Estimates from a network trained on simulations for possibly hypothetical materials (not first-principles results):

Compound & Space group & Functional & Estimated band gap [eV] \\
\hline
Ba2Rh3Al & R-3m & ML-r2SCAN meta-GGA & 0.00 \\
monoclinic Pd$_2$Ir$_5$Fe$_3$Cr$_2$ & C2/m & ML-r2SCAN meta-GGA & 0.00 \\
monoclinic AlKAs$_2$O$_7$ & Cc & ML-r2SCAN meta-GGA & 4.18 \\
monoclinic InMg$_2$F$_7$ & P2$_1$/c & ML-r2SCAN meta-GGA & 5.90 \\
Hf3ZrScB6 & P4/mbm & ML-r2SCAN meta-GGA & 0.00 \\
monoclinic PtRh$_8$W$_2$ & C2/m & ML-r2SCAN meta-GGA & 0.00 \\
Sr2Ga4Cu12Pd & P6/mmm & ML-r2SCAN meta-GGA & 0.00 \\
tetragonal Ta$_3$Se$_2$ & I4/mmm & ML-r2SCAN meta-GGA & 0.00 \\
tetragonal NiSrCa$_{14}$ & P4/mmm & ML-r2SCAN meta-GGA & 0.00 \\
orthorhombic Mn$_6$Al$_2$Ge$_3$W$_2$Se$_2$ & Cmmm & ML-r2SCAN meta-GGA & 0.00 \\
monoclinic Ga$_2$Cu$_2$Ba & C2/m & ML-r2SCAN meta-GGA & 0.00 \\
monoclinic Mn₃YO₈ & Pm & ML-r²SCAN+U & 1.02 \\